Within ML-DFT-r2SCAN, RhNbSb in F-43m is found to have a N(EF) of 0.78 per eV per atom.
Within ML-DFT-r2SCAN, In3AgPd4La2 in P-4m2 is found to have a N(EF) of 0.564 per eV per atom.
Within ML-DFT-r2SCAN, Au4Co15Zr in P4/mmm is found to have a N(EF) of 0.663 per eV per atom.
Within ML-DFT-r2SCAN, IrGa32CaSr7 in Cmmm is found to have a N(EF) of 0.284 per eV per atom.
Bi2RhCa3 in Pnma was studied in ML-r2SCAN+rVV10, where its N(EF) equals 0.367 per eV per atom.
Within ML-DFT-r2SCAN, Fe2Cu in C2/c is found to have a N(EF) of 0.535 per eV per atom.
BeHgCu2O5 in C2/m was studied in ML-r2SCAN+rVV10, where its N(EF) equals 0.181 per eV per atom.
Sc3O2Br2 in C2/m was studied in ML-DFT-r2SCAN, where its N(EF) equals 0.296 per eV per atom.